Neural-network predictions for possibly hypothetical materials (not calculations)

GaGeAsTe [R3m, #160] | ML-r2SCAN+rVV10 | predicted E_gap 0.3 eV
LuU2O2Se3 [I4/mmm, #139] | ML-hybrid DFT (HSE06) | predicted E_gap 0.0 eV
amorphous Nb0.9Sm0.1O2.4/4H-SiC interface | ML-r2SCAN with hybrid band edges (remark: a learned potential made the glass; this method failed a lab check; 4f levels left out) | ΔE_c (Nb0.9Sm0.1O2.4 relative to 4H-SiC) -0.2 eV
β-Al1.25Ga0.75O3/β-Al1.5In0.25Ga0.25O3 heterojunction grown on β-Al0.75Ga1.25O3(001) | an ML model of a dielectric-dependent hybrid with spin–orbit coupling (remark: this method failed a lab check) | valence-band offset (β-Al1.25Ga0.75O3 minus β-Al1.5In0.25Ga0.25O3) 0.0 eV
La (001) on an anti-CdI2-type Nb2C (0001) substrate | ML-r2SCAN+rVV10 (remark: this method failed a lab check) | ideal work of separation (W_sep) 2.8 J m⁻²
Na2GaAlS4 [I-42m] | ML-DFT (r2SCAN) (remark: without LO-TO splitting) | highest Γ-point phonon frequency 453 cm-1
Sr2CsSbS4 [I-42m] | ML-r2SCAN+rVV10 | m_e* 0.8 m0
NaLi2InH6 [R3, #146] | ML-DFT (r2SCAN) | effective hole mass 1.3 m0
4H-SiC (000-1)/Mg interface | ML-r2SCAN with HSE06 band edges (remark: this method failed a lab check) | n-SBH 1.4 eV
Cr(SO4)F [P4/mbm, #127] | ML-r2SCAN+U and HSE06 | static relative permittivity 6.4
C2H4O2N2 [P2_1/c, #14] | ML-r2SCAN+rVV10 | m_e* 2.0 m0
InAlAs2 (001)/WP2 interface | ML-DFT (r2SCAN) | interfacial energy γ 1.5 J m⁻²
ScMgZrAg [I4/m, #87] | ML-DFT-PBEsol | resistivity ρ at 300 K 55 uOhm cm
CuZn3AlS5 [P1] | ML-r2SCAN+rVV10 | shear modulus G 36 GPa
O-terminated diamond (110)/Sr5Si3 interface | ML-r2SCAN with HSE06 band edges (remark: this method failed a lab check) | n-SBH 2.7 eV
Rb2Sb3O5Br7 [C2/c, #15], neutral bromine vacancy defect (VBr), Br-rich | ML-DFT (r2SCAN) | E_f 1.4 eV